{"formula": "K2 Mg1 O4 Si1", "sg": "Pca21", "xc": "ML-r2SCAN+rVV10", "remark": "without LO-TO splitting", "highest phonon wavenumber at q = 0 (without LO–TO splitting) [cm^-1]": 993}
{"formula": "Se3 Si1 Y4", "sg": "I4/mmm", "case": "pair of Si_Y and Y_Si antisite defects, charge: 0", "xc": "ML-DFT-r2SCAN", "energy cost of swapping two nearby atoms [eV]": 8.8}
{"formula": "La3 Mn2 Pd2 Sr2", "sg": "P4/mmm", "xc": "ML-DFT-r2SCAN", "modulus of rigidity (G) [GPa]": 16}
{"formula": "In0.6875Al0.3125As/In0.0625Al0.4375Ga0.5Sb heterojunction on In0.375Al0.625Sb(110)", "xc": "ML-HSE06 + SOC", "remark": "this method failed a lab check", "valence band discontinuity ΔE_v (positive if higher in In0.6875Al0.3125As) [eV]": -0.4}
{"formula": "C1 Cl2 Sc2", "sg": "P-3m1", "case": "native C interstitial", "xc": "ML-r2SCAN+rVV10 with HSE06 band edges", "remark": "further charges may be stable", "(0/−1) acceptor level above the valence band [eV]": 1.3}
{"formula": "Cu1 Si3 Sr4", "sg": "Pmm2", "xc": "ML-DFT-r2SCAN", "modulus of rigidity (G) [GPa]": 27}
{"formula": "K3 Mn1 Rh3 S8", "sg": "P21", "case": "at 300 K", "xc": "ML-r2SCAN+rVV10", "isotopically pure lattice thermal conductivity [W/m-K]": 2.2}
{"formula": "GaNbO4 (gallium niobate)", "sg": "I41/a", "xc": "ML-DFT-r2SCAN", "modulus of rigidity (G) [GPa]": 70}
{"formula": "Gd8BiPbO15", "sg": "P21212", "xc": "ML-DFT-HSE06", "electronic part of the relative permittivity (ε_el)": 4.4}
{"formula": "Lu2 Pt3 Sr4 Te6", "sg": "R-3m", "xc": "ML-r2SCAN+rVV10", "heat of formation [eV/atom]": -1.5}
{"formula": "Cs1 F3 Fe1 H4 Mg1", "sg": "Fm-3m", "xc": "ML-DFT-HSE06", "predicted band-gap energy [eV]": 3.9}
{"formula": "Be7 Ga15 O44 Tl9 Zn1(1-10)", "sg": "P-1", "xc": "ML-DFT-r2SCAN", "specific surface energy [J/m²]": 1.0}